SrAu0.05Hg0.95Sn? ML-estimated lattice thermal conductivity is 0.98 W/(m K).

K3InP2? ML-estimated lattice thermal conductivity is 6.9 W/(m K).